Machine-learning estimates, not calculations

According to surrogate DFT-r2SCAN, migration of the $\mathrm{F_{Si}}$–$\mathrm{V_{Si}}$ pair in Si (#227) (diamond-cubic, singly negative) has a migration barrier of 2.04 eV.
At the surrogate DFT-r2SCAN level, Mn migration by the interstitial mechanism in LaAlO3 (R-3c) (rhombohedral, charge +2) shows a migration barrier of 1.67 eV.
According to estimated DFT-HSE06, Mo hopping between interstitial positions in ZrO$_2$ (#14) (monoclinic, singly positive) has a migration barrier of 2.85 eV.
At the ML-DFT-r2SCAN level, migration of the $\mathrm{Hf_{Be}}$–$\mathrm{V_{Be}}$ pair in BeO (#186) (wurtzite, net charge 0) shows a migration barrier of 2.55 eV.
According to ML-DFT-r2SCAN, migration of the $\mathrm{Fe_{Al}}$–$\mathrm{V_{Al}}$ pair in Al$_2$O$_3$ (#12) (θ-phase, doubly negative) has a migration barrier of 2.8 eV.
At the surrogate DFT-r2SCAN level, Mo hopping between interstitial positions in BAs (#216) (zinc-blende, singly positive) shows a migration barrier of 2.62 eV.
At the ML-estimated DFT-r2SCAN level, Ni hopping between interstitial positions in InP (#216) (zinc-blende, singly positive) shows a migration barrier of 0.52 eV.
According to ML-predicted DFT-r2SCAN, Au hopping between interstitial positions in HfO$_2$ (#14) (monoclinic, doubly positive) has a migration barrier of 3.22 eV.